# Predictions of a model fitted to DFT for real and hypothetical materials (not first-principles results)

* a-LuPrO₃ gate dielectric on GaN: ML-r2SCAN with hybrid band edges (remark: a learned potential made the glass; this method failed a lab check; 4f levels left out) conduction band discontinuity (LuPrO₃ relative to GaN) 1.44 eV
* a-Al₀.₈Ga₀.₂O₁.₂₉N₀.₁₄ gate dielectric on GaN: ML-r2SCAN with hybrid band edges (remark: a learned potential made the glass; this method failed a lab check) conduction band discontinuity (Al₀.₈Ga₀.₂O₁.₂₉N₀.₁₄ relative to GaN) 1.82 eV